Task: estimate the ML-r2SCAN with HSE06 band edges result for a Rh2Si/AlN(0001) Schottky junction (remark: this method failed a lab check).
Answer: electron barrier 2.7 eV

Task: estimate the ML-r2SCAN with HSE06 band edges result for a NiZn/Si(001) Schottky junction (remark: this method failed a lab check).
Answer: electron barrier 0.5 eV

Task: estimate the ML-r2SCAN with HSE06 band edges result for a Mo5Si3/ZnSe(110) Schottky junction (remark: this method failed a lab check).
Answer: electron barrier 0.9 eV

Q: What does ML-r2SCAN with HSE06 band edges give for a Mo3Si/F-terminated diamond(001) Schottky junction (remark: this method failed a lab check)?
A: The electron barrier is 1.1 eV.

Q: What does ML-r2SCAN with HSE06 band edges give for an YIr/F-terminated diamond(001) Schottky junction (remark: this method failed a lab check)?
A: The electron barrier is 0.5 eV.

Task: estimate the ML-r2SCAN with HSE06 band edges result for a Nb3Ga2/SiGe(001) Schottky junction (remark: this method failed a lab check).
Answer: electron barrier 0.5 eV

Q: What does ML-r2SCAN with HSE06 band edges give for a MoNi3/H-terminated diamond(001) Schottky junction (remark: this method failed a lab check)?
A: The electron barrier is 4.9 eV.

Q: What does ML-r2SCAN with HSE06 band edges give for a MoN/Ge(001) Schottky junction (remark: this method failed a lab check)?
A: The electron barrier is 0.7 eV.

Task: estimate the ML-r2SCAN with HSE06 band edges result for a Re2P/F-terminated diamond(001) Schottky junction (remark: this method failed a lab check).
Answer: electron barrier 1.8 eV

Q: What does ML-r2SCAN with HSE06 band edges give for Ta3Sn on InP(001) (remark: this method failed a lab check)?
A: The electron barrier is 0.4 eV.

Q: What does ML-r2SCAN with HSE06 band edges give for a Ni/Si(001) Schottky junction, with H segregated at the interface (remark: this method failed a lab check)?
A: The electron barrier is 0.6 eV.

Q: What does ML-r2SCAN with HSE06 band edges give for a Nb3Sn/AlSb(110) Schottky junction (remark: this method failed a lab check)?
A: The electron barrier is 0.9 eV.